Q: What does ML-PBEsol give for the (01-12) surface of LaNi2Ir (space group R-3m)?
A: The work function is 3.66 eV.

Q: What does ML-r2SCAN give for the (131) surface of orthorhombic CoGa2Al (space group Cmcm, #63)?
A: The work function is 4.41 eV.

Q: What does ML-r2SCAN give for the (110) surface of rocksalt MgC?
A: The work function is 3.17 eV.

Task: estimate the ML-r2SCAN+rVV10 result for the (101) surface of tetragonal Fe2RhIr (space group P4/mmm, #123).
Answer: work function 4.56 eV

Q: What does ML-r2SCAN give for the (0001) surface of trigonal CdTi9S16 (space group P-3m1, #164)?
A: The work function is 4.88 eV.

Q: What does ML-r2SCAN give for the (107) surface of tetragonal Rh7Ir (space group I4/mmm, #139)?
A: The work function is 5.10 eV.

Task: estimate the ML-r2SCAN result for the (100) surface of monoclinic Pr2Rh2Os (space group C2/c, #15).
Answer: work function 2.85 eV

Q: What does ML-r2SCAN+rVV10 give for the (100) surface of triclinic KBaRh3OTi4 (space group P-1, #2)?
A: The work function is 2.22 eV.

Q: What does ML-r2SCAN give for the (10-10) surface of hexagonal Zr2BiN (space group P6_3/mmc, #194)?
A: The work function is 3.56 eV.

Task: estimate the ML-r2SCAN result for the (111) surface of cubic Pt7In (space group Fm-3m, #225).
Answer: work function 5.28 eV

Q: What does ML-r2SCAN give for the (001) surface of tetragonal Ba4In2P (space group I4/mmm, #139)?
A: The work function is 2.41 eV.

Q: What does ML-r2SCAN give for the (110) surface of monoclinic LaMg3Sn2 (space group C2/m, #12)?
A: The work function is 3.28 eV.

Q: What does ML-r2SCAN give for the (131) surface of Th3In2Te (space group Cmmm)?
A: The work function is 3.50 eV.

Q: What does ML-r2SCAN give for the (012) surface of orthorhombic KNi3Sn3 (space group Pmmn, #59)?
A: The work function is 3.56 eV.

Task: estimate the ML-r2SCAN+rVV10 result for the (0001) surface of rhombohedral Sr2LaN2 (space group R-3m, #166).
Answer: work function 3.53 eV

Q: What does ML-r2SCAN give for the (311) surface of cubic MnFe2As (space group Fm-3m, #225)?
A: The work function is 4.09 eV.

Q: What does ML-PBEsol give for the (10-10) surface of LaYSc2Mo2C6 (space group R3m)?
A: The work function is 3.09 eV.

Q: What does ML-r2SCAN give for the (0001) surface of trigonal PtSnTaS6 (space group P312, #149)?
A: The work function is 5.69 eV.

Q: What does ML-r2SCAN give for the (211) surface of TaFeGa (space group Imma)?
A: The work function is 4.35 eV.

Task: estimate the ML-r2SCAN result for the (01-15) surface of rhombohedral Zn2Ga6Al3 (space group R-3m, #166).
Answer: work function 4.13 eV

Q: What does ML-r2SCAN give for the (112) surface of tetragonal Rh4Cu3Ga (space group I4/mmm, #139)?
A: The work function is 4.74 eV.

Q: What does ML-PBEsol give for the (11-22) surface of hexagonal Zr2VPd (space group P6/mmm, #191)?
A: The work function is 3.80 eV.

Q: What does ML-r2SCAN+rVV10 give for the (01-11) surface of trigonal Fe2Zn (space group P-3m1, #164)?
A: The work function is 4.74 eV.

Task: estimate the ML-r2SCAN+rVV10 result for the (100) surface of orthorhombic Cr3TeSe2 (space group Cmcm, #63).
Answer: work function 4.55 eV